Surrogate-model predictions

## silicon, nearest-neighbour configuration of interstitial Na and the Si interstitial
ML-HSE06 results
binding energy (Fermi level at mid-gap): 0.38 eV

## 4H-SiC, As_C-Bi_C pair
ML-HSE06 results
binding energy (Fermi level at the valence band's top): -0.81 eV

## monoclinic HfO2 [P21/c], Sn_Hf substitutional defect immediately neighbouring interstitial Mn
ML-predicted HSE06 results
binding energy in the neutral charge state: 0.28 eV

## bixbyite In2O3 [Ia-3], Zr substituting for In beside a Be atom occupying an In site
ML-estimated HSE06 results
binding energy at E_F = the conduction band's bottom: 0.52 eV